Estimates for ideal, clean interfaces

1. film of tetragonal AgGaSe₂(101) on cubic SrSe(100): ML-estimated r2SCAN+rVV10 interfacial work of separation 0.4 J/m²
2. film of tetragonal FePd(001) on tetragonal BaTiO₃(100): ML-estimated r2SCAN+rVV10 (remark: this method failed a lab check: work of separation) interfacial work of separation 2.7 J/m²
3. film of orthorhombic ScGe(010) on orthorhombic Na₂S₅(011): ML-estimated r2SCAN+rVV10 (remark: this method failed a lab check: work of separation) interfacial work of separation 1.8 J/m²
4. film of bcc Nb(110) on C15 NdMg₂(100): ML-estimated r2SCAN+rVV10 interfacial work of separation 2.6 J/m²
5. film of tetragonal Ba₂SnO₄(001) on cubic SiC₂N₄(100): ML-estimated r2SCAN+rVV10 interfacial work of separation 0.6 J/m²
6. film of rhombohedral Zr₃O(101̄1) on tetragonal ZrAl₃(001): ML-estimated r2SCAN+rVV10 interfacial work of separation 3.2 J/m²
7. Im-3m Ta(110) on Aem2 Bi2TeO5(100): ML-estimated r2SCAN+rVV10 (remark: this method failed a lab check: work of separation) interfacial work of separation 3.6 J/m²
8. film of fcc Al(100) on CsCl-type YbIn(111): ML-estimated r2SCAN+rVV10 interfacial work of separation 2 J/m²
9. P-3m1 MgI2(0001) on P63/mmc Na3As(0001): ML-estimated r2SCAN+rVV10 interfacial work of separation 0.2 J/m²
10. film of orthorhombic YGe(010) on hexagonal TiB₂(101̄1): ML-estimated r2SCAN+rVV10 interfacial work of separation 2.7 J/m²
11. film of marcasite-type NiSb₂(010) on rhombohedral Ti₅Al₂C₃(0001): ML-estimated r2SCAN+rVV10 interfacial work of separation 3 J/m²
12. film of hexagonal LiPd(0001) on cubic NdB₆(111): ML-estimated r2SCAN+rVV10 interfacial work of separation 2.4 J/m²
13. Fm-3m Al(110) on I4/m Ti5Se4(110): ML-estimated r2SCAN+rVV10 interfacial work of separation 0.9 J/m²
14. Pnma Co2Si(101) on P63/mmc Hf(0001): ML-estimated r2SCAN+rVV10 interfacial work of separation 5.3 J/m²
15. film of orthorhombic ZrSi(111) on hexagonal HfB₂(101̄1): ML-estimated r2SCAN+rVV10 interfacial work of separation 3.3 J/m²
16. Fm-3m LaS(100) on Imma Zn2SnO4(010) [spinel (110)]: ML-estimated r2SCAN+rVV10 (remark: this method failed a lab check: work of separation) interfacial work of separation 3.4 J/m²
17. film of cubic DyH₂(110) on cubic RbCl(110): ML-estimated r2SCAN+rVV10 (remark: this method failed a lab check: work of separation) interfacial work of separation 0.4 J/m²
18. film of cubic ScSe(100) on cubic HfC(100): ML-estimated r2SCAN+rVV10 interfacial work of separation 1 J/m²
19. film of rock-salt HoN(100) on tetragonal BaS₃(001): ML-estimated r2SCAN+rVV10 interfacial work of separation 0.8 J/m²
20. film of hexagonal C(0001) on tetragonal Hf₅Te₄(110): ML-estimated r2SCAN+rVV10 interfacial work of separation 0.4 J/m²
21. film of fcc Ag(111) on tetragonal Zr₅Te₄(110): ML-estimated r2SCAN+rVV10 interfacial work of separation 1.2 J/m²
22. film of tetragonal Hf₂Ge(112) on fcc Au(100): ML-estimated r2SCAN+rVV10 interfacial work of separation 3.8 J/m²
23. film of rhombohedral ZnSnF₆(112̄0) on tetragonal LuPO₄(110): ML-estimated r2SCAN+rVV10 interfacial work of separation 1.1 J/m²
24. film of tetragonal Ta₃B₂(100) on zircon-type GdVO₄(110): ML-estimated r2SCAN+rVV10 (remark: this method failed a lab check: work of separation) interfacial work of separation 2.2 J/m²
25. film of scheelite-type CaZnF₄(001) on cubic Si(110): ML-estimated r2SCAN+rVV10 interfacial work of separation 1.2 J/m²
26. Ir(111)/Zr-terminated ZrB₂(0001) (aluminium diboride type): ML-estimated r2SCAN+rVV10 (remark: this method has passed no lab check, and failed one on pairs that react) interfacial work of separation 5.9 J/m²
27. film of marcasite-type NiSb₂(110) on cubic Pd₃Sn(110): ML-estimated r2SCAN+rVV10 interfacial work of separation 2.7 J/m²
28. CuAu(101)/Na₂O(110) (antifluorite type): ML-estimated r2SCAN+rVV10 (remark: this method failed a lab check: a work of adhesion's change between two substrates) interfacial work of separation 1 J/m²
29. film of fcc Rh(110) on B2 VTc(111): ML-estimated r2SCAN+rVV10 interfacial work of separation 6.1 J/m²
30. film of rhombohedral RbDyO₂(101̄4) on hexagonal MgTe(101̄0): ML-estimated r2SCAN+rVV10 interfacial work of separation 0.8 J/m²
31. film of cubic ZrRu(110) on tetragonal ZrAl₃(101): ML-estimated r2SCAN+rVV10 interfacial work of separation 3.4 J/m²
32. Ca(111)/MgAl₂O₄(001) (spinel type): ML-estimated r2SCAN+rVV10 (remark: this method failed a lab check: a work of adhesion's change between two substrates) interfacial work of separation 0.6 J/m²